Estimates for ideal, clean interfaces

Compound & Method & Remark & Work of separation [J/m²] \\
\hline
6H SiC(0001)A with a Ti(0001) overlayer & estimated r²SCAN+rVV10 & this method failed a lab check: work of separation & 5.39 \\
Rb$_2$S$_3$(100) with a ZrMo$_2$(110) overlayer & estimated r²SCAN+rVV10 & this method failed a lab check: work of separation & 3.52 \\
P21 HfZrO4(10-2) [ferroelectric hafnia (210)] on Pna21 CdP2(110) & estimated r²SCAN+rVV10 & - & 1.09 \\
Fm-3m Pt(100) on R-3m TlErS2(0001) & estimated r²SCAN+rVV10 & this method failed a lab check: work of separation & 1.18 \\
Nb-terminated 211 MAX-type Nb$_2$AlC(0001) with an Ag(111) overlayer & estimated r²SCAN+rVV10 & this method has passed no lab check, and failed one on pairs that react & 3.28 \\
Ba$_2$ZrO$_4$(110) with an Ir(110) overlayer & estimated r²SCAN+rVV10 & this method failed a lab check: work of separation & 1.79 \\
ζ-Fe2N-type Mo$_2$C(111) with a Ni(111) overlayer & estimated r²SCAN+rVV10 & this method has passed no lab check, and failed one on pairs that react & 3.59 \\
cubic LaAlO$_3$(100) with a CoPt(001) overlayer & estimated r²SCAN+rVV10 & this method failed a lab check: work of separation & 2.5 \\
Ga$_7$Te$_{10}$(01$\bar{1}$2) with a Nb$_3$Au(110) overlayer & estimated r²SCAN+rVV10 & this method failed a lab check: work of separation & 2.7 \\
P21 Te2O5(001) on Pnma YScO3(110) & estimated r²SCAN+rVV10 & - & 1.78 \\
CoGa(110) with a Mg(10$\bar{1}$1) overlayer & estimated r²SCAN+rVV10 & - & 2.2 \\
Nb$_3$B$_4$(001) with a tetragonal MoO$_2$(100) overlayer & estimated r²SCAN+rVV10 & - & 3.03 \\
berlinite-type GaPO$_4$(01$\bar{1}$2) with a Mg(0001) overlayer & estimated r²SCAN+rVV10 & this method failed a lab check: a work of adhesion's change between two substrates & 1.52 \\
ZnSnF$_6$(01$\bar{1}$2) with a MoP$_2$(010) overlayer & estimated r²SCAN+rVV10 & this method failed a lab check: work of separation & 0.52 \\
LiGa(110) with an AuZn(110) overlayer & estimated r²SCAN+rVV10 & - & 1.88 \\
Nb$_3$Al$_2$C(100) with a Nb$_3$Pt(100) overlayer & estimated r²SCAN+rVV10 & - & 4.92 \\
Pm-3m NiAl(110) on R-3m RbHoSe2(10-14) & estimated r²SCAN+rVV10 & this method failed a lab check: work of separation & 0.76 \\
TiO$_2$(001) (anatase type) with a Mg(0001) overlayer & estimated r²SCAN+rVV10 & this method failed a lab check: a work of adhesion's change between two substrates & 1.23 \\
Al-terminated 211 MAX-type Ta$_2$AlC(0001) with a Pb(111) overlayer & estimated r²SCAN+rVV10 & this method has passed no lab check, and failed one on pairs that react & 1.58 \\
Co$_3$O$_4$(100) with a t-ZrO$_2$(001) overlayer & estimated r²SCAN+rVV10 & - & 2.36 \\
Pm-3m MgAg(100) on I4/mmm In(110) & estimated r²SCAN+rVV10 & - & 1.83 \\
PtGe(101) with a FeCo(110) overlayer & estimated r²SCAN+rVV10 & - & 3.44 \\
SnTe(111) with a CoSn(0001) overlayer & estimated r²SCAN+rVV10 & this method failed a lab check: work of separation & 1.3 \\
Cu$_3$Al(001) with a ThSe(100) overlayer & estimated r²SCAN+rVV10 & - & 2.06 \\
SrSe(100) with a Ru$_2$Si(010) overlayer & estimated r²SCAN+rVV10 & this method failed a lab check: work of separation & 1.23 \\
WC(11$\bar{2}$0) with a LaRu$_2$(110) overlayer & estimated r²SCAN+rVV10 & - & 4.59 \\
Nb$_3$B$_4$(001) with a TiB(101) overlayer & estimated r²SCAN+rVV10 & - & 4.01 \\
PtSe$_2$(0001) with a Nb$_2$Se$_3$(10$\bar{1}$) overlayer & estimated r²SCAN+rVV10 & - & 0.35 \\
TaB(010) with a PaAs(100) overlayer & estimated r²SCAN+rVV10 & - & 3.38 \\
KBr(100) with a Bi$_2$Ru$_2$O$_7$(100) overlayer & estimated r²SCAN+rVV10 & this method failed a lab check: work of separation & 0.44 \\
Pm-3m YPd3(111) on Fm-3m Co2MnSi(111) & estimated r²SCAN+rVV10 & - & 3.35 \\
Pt(110) with an YH$_2$(110) overlayer & estimated r²SCAN+rVV10 & - & 4.12 \\